# Approximate values from a learned model for materials that may not exist (not calculations)

ML-r2SCAN+rVV10 predicts that the CdBr₂ bilayer (remark: this method failed a lab check) has a work of separation W_sep of 0.185 J m⁻². ML-r2SCAN+rVV10 gives the SnPO₃F bilayer (remark: this method failed a lab check) a work of separation W_sep of 0.312 J m⁻². ML-r2SCAN+rVV10 predicts that the CuTeBr bilayer (remark: this method failed a lab check) has a work of separation W_sep of 0.318 J m⁻². ML-r2SCAN+rVV10 gives bilayer BaC4Tc2H8O4 (remark: this method failed a lab check) a work of separation W_sep of 0.368 J m⁻². ML-r2SCAN+rVV10 gives the SnNa₂Cl₆ bilayer (remark: this method failed a lab check) a work of separation W_sep of 0.201 J m⁻². ML-r2SCAN+rVV10 gives the GaGeTe bilayer (remark: this method failed a lab check) a work of separation W_sep of 0.251 J m⁻². ML-r2SCAN+rVV10 predicts that bilayer LaBr2 (remark: this method failed a lab check) has a work of separation W_sep of 0.201 J m⁻². ML-r2SCAN+rVV10 gives the Zr₅As₂Se₄ bilayer (remark: this method failed a lab check) a work of separation W_sep of 0.382 J m⁻². ML-r2SCAN+rVV10 gives bilayer YTe2Se (remark: this method failed a lab check) a work of separation W_sep of 0.387 J m⁻². ML-r2SCAN+rVV10 gives the NbFe₂Te₂ bilayer (remark: this method failed a lab check) a work of separation W_sep of 0.370 J m⁻². ML-r2SCAN+rVV10 predicts that the In₂Se₃ bilayer (remark: this method failed a lab check) has a work of separation W_sep of 0.297 J m⁻². ML-r2SCAN+rVV10 predicts that the NbNiTe₅ bilayer (remark: this method failed a lab check) has a work of separation W_sep of 0.351 J m⁻².